Al<sub>3</sub>Li<sub>3</sub>Sb<sub>2</sub>Te<sub>3</sub>S<sub>6</sub>: ML-estimated refractive index = 2.53
Sr2Cu2HgSeF7: ML-estimated refractive index = 1.67
NaKSeO<sub>4</sub>: ML-estimated refractive index = 1.51
AlGeO<sub>4</sub>Rb: ML-estimated refractive index = 1.58
Hg2Se: ML-estimated refractive index = 3.93